ML estimates (not simulated directly):

ML-r²SCAN gives Ge0.41Si0.27Te0.17Se0.15 glass (remark: a learned potential made the glass) an ε(0) of 18. ML-r2SCAN+U gives triclinic Co2P3O10 in No. 2 an enthalpy of formation of -2.1 eV/atom. ML-GGA-PBEsol predicts that the (310) tetragonal yttrium gallium iron sulfide Y4GaFeS4 surface in No. 87 has a work function Φ of 3.3 eV. ML-r2SCAN+rVV10 gives Ge0.31Se0.22S0.47 glass (remark: a learned potential made the glass) a Young modulus of 14 GPa. ML-HSE predicts that tetragonal WPd3 intermetallic in No. 139 has an estimated E_g of 0.0 eV. ML-r2SCAN with HSE06 band edges predicts that Tb on Ba's site in BaSi(PO4)2 in C2/m (in the growth that favours it most) (remark: further charges may be stable) has a defect formation energy E^f for a mid-gap Fermi level of 2.2 eV. an ML model of a dielectric-dependent hybrid with spin–orbit coupling predicts that a LaScO3/SrSn0.5Ti0.5O3 heterostructure on a (001) KTa0.5Nb0.5O3 substrate (remark: this method failed a lab check) has a CBM of SrSn0.5Ti0.5O3 relative to LaScO3 of -1.3 eV. ML-r2SCAN with HSE06 band edges predicts that Ca-site Lu (Lu_Ca) in orthorhombic ordered Sr0.75Ca0.25O in No. 65 (defect formation energy minimized over growth conditions) (remark: further charges may be stable) has a defect formation energy E^f for a mid-gap Fermi level of -1.6 eV. ML-r²SCAN gives the (101) tetragonal calcium nickel germanide CaNi4Ge2 surface in No. 140 a surface formation energy of 1.4 J/m². ML-r2SCAN+rVV10 with HSE06 band edges predicts that cubic TiN(100) deposited on cubic MgSe2(100), lattice match 2 (remark: this method failed a lab check) has an n-type barrier height of 0.9 eV. ML-r2SCAN+rVV10 gives cubic MgAu(110) on cubic AlAs(110), lattice match 2 (remark: this method failed a lab check) a work of separation of 1.2 J/m². ML-r²SCAN predicts that the (112) surface of Y2Ni4InSn3 in P-4m2 has a surface formation energy of 1.2 J/m².